Surrogate-model predictions for possibly hypothetical materials (not simulated directly):

formula; space group; case; functional; remark; result
orthorhombic HgCl2; Ibam; Li_Hg defect; ML-hybrid DFT (HSE06); further charges may be stable; transition level above valence band (0/-1) 0.9 eV
tetragonal YMo4Si3(101) surface; I4/mcm; -; ML-DFT (r2SCAN); -; work function 3.8 eV